These calculated values have been blurred a little, so none is exact

monoclinic ZrO2 (P21/c), N on O's site next to Si on Zr's site | approximate HSE06 | association energy (Fermi energy at mid-gap, positive if bound) 0.42 eV
monoclinic ordered Hf₀.₅Zr₀.₅O₂ (Pc, monoclinic), nitrogen–tantalum complex (NO–TaHf), an ordered alloy | approximate HSE06 (remark: the host may rearrange around N_O–Ta_Hf(+6); N_O–Ta_Hf(+6) may not be converged; the host may rearrange around N_O(+5); N_O(+5) may not be converged) | association energy ((N_O-Ta_Hf)⁶⁺ formed from N_O⁵⁺ + Ta_Hf⁺, positive if bound) -0.43 eV